ML estimates for real and hypothetical materials (not simulated directly).

In0.3125Ga0.6875Sb/In0.3125Al0.25Ga0.4375Sb on In0.1875Al0.8125Sb(001)
functional: ML-HSE06 + SOC
predicted Eg(In₀.₃₁₂₅Al₀.₂₅Ga₀.₄₃₇₅Sb): 0.68 eV

Al₀.₉₃₇₅Ga₀.₀₆₂₅As₀.₃₇₅Sb₀.₆₂₅/ZnTe heterojunction (substrate: GaSb(001))
functional: ML-HSE06 + SOC
predicted Eg(ZnTe): 1.89 eV

In₀.₃₇₅Al₀.₆₂₅P₀.₉₃₇₅Sb₀.₀₆₂₅/Ge heterojunction (substrate: Ge(110))
functional: ML-HSE06 + SOC
predicted Eg(Ge): 0.71 eV

In₀.₉₃₇₅Al₀.₀₆₂₅As₀.₈₇₅Sb₀.₁₂₅/Al₀.₂₅In₀.₇₅P heterojunction (substrate: InP(001))
functional: ML-HSE06 + SOC
predicted Eg(In₀.₇₅Al₀.₂₅P): 1.76 eV

Al₀.₆₈₇₅Ga₀.₃₁₂₅As₀.₅Sb₀.₅/AlSb₀.₇₅As₀.₂₅ heterojunction (substrate: GaSb(110))
functional: ML-HSE06 + SOC
predicted Eg(AlAs₀.₂₅Sb₀.₇₅): 1.46 eV

CdSe/Cd0.6875Mg0.3125Se on Cd0.6875Mg0.3125Se(001)
functional: ML-HSE06 + SOC
predicted Eg(Cd₀.₆₈₇₅Mg₀.₃₁₂₅Se): 1.97 eV

InAs/In0.25Al0.75As0.75P0.25 on GaAs(001)
functional: ML-HSE06 + SOC
predicted Eg(In₀.₂₅Al₀.₇₅As₀.₇₅P₀.₂₅): 1.90 eV

In₀.₀₆₂₅Al₀.₄₃₇₅Ga₀.₅N/Ga₀.₅Al₀.₅N heterojunction (substrate: Al₀.₅Ga₀.₅N(0001))
functional: ML-HSE06 + SOC
predicted Eg(Al₀.₅Ga₀.₅N): 4.35 eV

Sn₀.₁₂₅Ge₀.₈₇₅/Ge₀.₃₇₅Si₀.₆₂₅ heterojunction (substrate: Si(001))
functional: ML-HSE06 + SOC
predicted Eg(Si₀.₆₂₅Ge₀.₃₇₅): 0.85 eV

InP/ZnTe on InP(001)
functional: ML-HSE06 + SOC
predicted Eg(ZnTe): 1.92 eV

Ge/Ge₀.₁₅₆₂₅Si₀.₈₄₃₇₅ heterojunction (substrate: Si₀.₇₅Ge₀.₂₅(110))
functional: ML-HSE06 + SOC
predicted Eg(Si₀.₈₄₃₇₅Ge₀.₁₅₆₂₅): 1.04 eV

In₀.₃₇₅Ga₀.₆₂₅As₀.₈₁₂₅Sb₀.₁₈₇₅/Al₀.₆₈₇₅In₀.₃₁₂₅As heterojunction (substrate: GaP₀.₂₅Sb₀.₇₅(110))
functional: ML-HSE06 + SOC
predicted Eg(In₀.₃₁₂₅Al₀.₆₈₇₅As): 1.47 eV

Al₀.₈₇₅In₀.₁₂₅As/Ga₀.₃₁₂₅Al₀.₆₈₇₅As heterojunction (substrate: GaAs(001))
functional: ML-HSE06 + SOC
predicted Eg(Al₀.₆₈₇₅Ga₀.₃₁₂₅As): 1.96 eV

Zn₀.₆₂₅Cd₀.₃₇₅S₀.₆₂₅Se₀.₃₇₅/GaAs heterojunction (substrate: GaAs(001))
functional: ML-HSE06 + SOC
predicted Eg(GaAs): 1.32 eV

Si0.46875Ge0.53125/Si0.03125Ge0.96875 on Ge(001)
functional: ML-HSE06 + SOC
predicted Eg(Si₀.₀₃₁₂₅Ge₀.₉₆₈₇₅): 0.73 eV

Al₀.₁₂₅Ga₀.₈₇₅As₀.₆₂₅Sb₀.₃₇₅/Ga₀.₅In₀.₅As heterojunction (substrate: GaAs(001))
functional: ML-HSE06 + SOC
predicted Eg(In₀.₅Ga₀.₅As): 0.77 eV

Ga₀.₄₃₇₅In₀.₅₆₂₅P/Zn₀.₀₆₂₅Mg₀.₉₃₇₅S₀.₈₁₂₅Se₀.₁₈₇₅ heterojunction (substrate: Si(001))
functional: ML-HSE06 + SOC
predicted Eg(Zn₀.₀₆₂₅Mg₀.₉₃₇₅S₀.₈₁₂₅Se₀.₁₈₇₅): 3.48 eV

Al₀.₅₆₂₅In₀.₄₃₇₅As/GaP₀.₆₂₅As₀.₃₇₅ heterojunction (substrate: GaAs(110))
functional: ML-HSE06 + SOC
predicted Eg(GaAs₀.₃₇₅P₀.₆₂₅): 1.71 eV

Mg₀.₉₃₇₅Cd₀.₀₆₂₅S/GaAs heterojunction (substrate: GaP(110))
functional: ML-HSE06 + SOC
predicted Eg(GaAs): 1.21 eV

InP₀.₅₆₂₅As₀.₄₃₇₅/In₀.₈₁₂₅Al₀.₁₈₇₅As₀.₅P₀.₅ heterojunction (substrate: InP(110))
functional: ML-HSE06 + SOC
predicted Eg(In₀.₈₁₂₅Al₀.₁₈₇₅As₀.₅P₀.₅): 1.25 eV

In0.5Ga0.5As0.875Sb0.125/Al0.125Ga0.875As0.1875Sb0.8125 on In0.9375Ga0.0625As(110)
functional: ML-HSE06 + SOC
predicted Eg(Al₀.₁₂₅Ga₀.₈₇₅As₀.₁₈₇₅Sb₀.₈₁₂₅): 0.627 eV

AlSb₀.₁₈₇₅P₀.₈₁₂₅/Al₀.₆₂₅Ga₀.₃₇₅As₀.₁₂₅Sb₀.₈₇₅ heterojunction (substrate: InAs(001))
functional: ML-HSE06 + SOC
predicted Eg(Al₀.₆₂₅Ga₀.₃₇₅As₀.₁₂₅Sb₀.₈₇₅): 1.33 eV

Ga₀.₄₃₇₅In₀.₅₆₂₅As/In₀.₃₇₅Al₀.₅₆₂₅Ga₀.₀₆₂₅As heterojunction (substrate: AlAs₀.₄₃₇₅P₀.₅₆₂₅(001))
functional: ML-HSE06 + SOC
predicted Eg(In₀.₃₇₅Al₀.₅₆₂₅Ga₀.₀₆₂₅As): 1.49 eV

In0.75Al0.0625Ga0.1875As/GaAs on In0.125Al0.875As(001)
functional: ML-HSE06 + SOC
predicted Eg(GaAs): 1.12 eV